At the ML-r²SCAN with hybrid band edges level, TaN₀.₂₄O₂.₁₄ deposited on Si (remark: a learned potential made the glass; this method failed a lab check) shows a barrier height for electrons going from Si to Ta₁O₂.₁₄N₀.₂₄ of 0.48 eV.
At the ML-r²SCAN with hybrid band edges level, Sc₀.₁Al₀.₉N deposited on GaN (remark: a learned potential made the glass; this method failed a lab check) shows a barrier height for electrons going from GaN to Al₀.₉Sc₀.₁N₁ of 0.93 eV.